Machine-learning estimates, not calculations

| compound | method | remark | work of separation [J/m²] |
|---|---|---|---|
| interface between Sr(111) and MnP-structured NiSi(111) | ML-predicted r²SCAN+rVV10 | this method has passed no lab check, and failed one on pairs that react | 2 |
| Zr2Ni(101) [I4/mcm]/ScSe(100) [Fm-3m] interface | ML-predicted r²SCAN+rVV10 | - | 1.58 |